Machine-learning estimates, not calculations

With ML-predicted r2SCAN+rVV10, we obtain for the LaCd (110)/TaAs (103) interface a work of separation (WoS) of 2.1 J m-2.
Calculations on P-3m1 ZrTe2(0001) on Fm-3m Cs2TeBr6(111) with ML-predicted r2SCAN+rVV10 (remark: this method failed a lab check: work of separation) yield a work of separation (WoS) of 0.24 J m-2.
Calculations on Pmn21 WTe2(001) on Im-3m W(100) with ML-predicted r2SCAN+rVV10 yield a work of separation (WoS) of 1.97 J m-2.
With ML-predicted r2SCAN+rVV10, we obtain for the Co$_2$MnSi (111)/TaSi$_2$ (0001) interface a work of separation (WoS) of 4.46 J m-2.
With ML-predicted r2SCAN+rVV10, we obtain for the Hf$_2$Si (101)/PtSb (10-10) interface a work of separation (WoS) of 2.69 J m-2.
With ML-predicted r2SCAN+rVV10, we obtain for Fd-3m LaPt2(100) on Pm-3m YbIn(110) a work of separation (WoS) of 2.46 J m-2.
Calculations on Im-3m Cs(100) on Fm-3m TbTe(100) with ML-predicted r2SCAN+rVV10 yield a work of separation (WoS) of 0.49 J m-2.
Calculations on the Mo$_2$B (101)/Ni (111) interface with ML-predicted r2SCAN+rVV10 (remark: this method has passed no lab check, and failed one on pairs that react) yield an interfacial cleavage energy of 4.55 J m-2.
With ML-predicted r2SCAN+rVV10, we obtain for the MoN (10-11)/YGa$_2$ (0001) interface a work of separation (WoS) of 3.31 J m-2.
With ML-predicted r2SCAN+rVV10, we obtain for I4/mmm Ba4As2O(001) on I4/mcm Ba3SiO5(001) a work of separation (WoS) of 1.19 J m-2.
Calculations on the CaCO$_3$ (10-14)/HfO$_2$ (010) [Pbca] interface with ML-predicted r2SCAN+rVV10 yield a work of separation (WoS) of 1.44 J m-2.
With ML-predicted r2SCAN+rVV10, we obtain for the Ni$_2$In$_3$ (0001)/TaN (10-10) [P-6m2] interface a work of separation (WoS) of 1.23 J m-2.
With ML-predicted r2SCAN+rVV10, we obtain for the Sr (10-11)/WC (10-10) interface a work of separation (WoS) of 2.63 J m-2.
With ML-predicted r2SCAN+rVV10, we obtain for the fcc Co (110)/HfS$_2$ (0001) interface (remark: this method failed a lab check: work of separation) a work of separation (WoS) of 1.23 J m-2.
With ML-predicted r2SCAN+rVV10, we obtain for the LaPO$_4$ (001)/Sr (001) interface (remark: this method failed a lab check: a work of adhesion's change between two substrates) an interfacial cleavage energy of 0.86 J m-2.
Calculations on the hexagonal BN (0001)/hexagonal GaN (0001)B interface with ML-predicted r2SCAN+rVV10 yield a work of separation (WoS) of 0.52 J m-2.
Calculations on the VH$_2$ (110)/TiSi (110) interface with ML-predicted r2SCAN+rVV10 yield a work of separation (WoS) of 2.77 J m-2.
Calculations on the Pd$_3$Sn (100)/FePt (100) interface with ML-predicted r2SCAN+rVV10 yield a work of separation (WoS) of 3.96 J m-2.
Calculations on the YbIn (110)/PrCd (111) interface with ML-predicted r2SCAN+rVV10 yield a work of separation (WoS) of 1.76 J m-2.
With ML-predicted r2SCAN+rVV10, we obtain for the LaRh$_2$ (111)/cubic ZrO$_2$ (111) interface (remark: this method failed a lab check: work of separation) a work of separation (WoS) of 1.57 J m-2.
With ML-predicted r2SCAN+rVV10, we obtain for the tetragonal BaTiO$_3$ (110)/Rb$_3$AuO (110) interface a work of separation (WoS) of 0.59 J m-2.
Calculations on the MoP (0001)/KBr (100) interface with ML-predicted r2SCAN+rVV10 (remark: this method failed a lab check: work of separation) yield a work of separation (WoS) of 0.56 J m-2.
Calculations on the ZrB$_2$ (10-11)/Tl (10-10) interface with ML-predicted r2SCAN+rVV10 yield a work of separation (WoS) of 1.59 J m-2.
Calculations on the Ca (100)/IrGe (001) interface with ML-predicted r2SCAN+rVV10 yield a work of separation (WoS) of 2.85 J m-2.